Surrogate-model predictions

crystal; theory; remark; result
Sr(111) on Nb2C(01−11) (anti-CdI2 structure); ML-r2SCAN+rVV10; this method has passed no lab check, and failed one on pairs that react; work of separation (WoS) 1.75 J/m2
bcc Na(110) on a grossite CaAl4O7(100) substrate; ML-r2SCAN+rVV10; this method failed a lab check: work of separation; work of interfacial separation 0.71 J/m2
interface between Ca(111) and AlF3(01−12); ML-r2SCAN+rVV10; this method failed a lab check: a work of adhesion's change between two substrates; work of separation (WoS) 1.08 J/m2
tetragonal TiAl(001) on a monoclinic TaSe3(001) substrate; ML-r2SCAN+rVV10; -; work of interfacial separation 3.38 J/m2
trigonal TiS2(0001) on a rhombohedral KLaTe2(0001) substrate; ML-r2SCAN+rVV10; -; work of interfacial separation 0.34 J/m2
I4/mmm Mn2Au(110) on Pm-3m HoRh(110); ML-r2SCAN+rVV10; -; work of interfacial separation 2.6 J/m2
cubic VN(100) on a monoclinic Ni5Ge3(100) substrate; ML-r2SCAN+rVV10; -; work of interfacial separation 2.45 J/m2
orthorhombic Pd2B(101) on a cubic SnTe(110) substrate; ML-r2SCAN+rVV10; this method failed a lab check: work of separation; work of interfacial separation 1.33 J/m2
MAX-phase Ti2AlN(0001) on a hexagonal AlN(10-10) substrate; ML-r2SCAN+rVV10; this method failed a lab check: work of separation; work of interfacial separation 3.62 J/m2
TiN(001) on LaOBr(001) (matlockite structure); ML-r2SCAN+rVV10; this method failed a lab check: a work of adhesion's change between two substrates; work of separation (WoS) 0.43 J/m2
cubic PrB6(111) on a hexagonal V2AlC(0001) substrate; ML-r2SCAN+rVV10; -; work of interfacial separation 4.12 J/m2
Ruddlesden-Popper Ca3Ti2O7(110) on a scheelite CaWO4(001) substrate; ML-r2SCAN+rVV10; -; work of interfacial separation 0.99 J/m2
cubic ZrC(100) on a cubic Li2S(111) substrate; ML-r2SCAN+rVV10; this method failed a lab check: work of separation; work of interfacial separation 0.85 J/m2
P6/mmm HfB2(0001) on R-3m Bi2Te2S(0001); ML-r2SCAN+rVV10; this method failed a lab check: work of separation; work of interfacial separation 2.19 J/m2
P-3m1 BaMg2Sb2(0001) on Fm-3m SrS(100); ML-r2SCAN+rVV10; -; work of interfacial separation 0.78 J/m2
fcc Pd(110) on a half-Heusler LiZnN(110) substrate; ML-r2SCAN+rVV10; this method failed a lab check: work of separation; work of interfacial separation 2.46 J/m2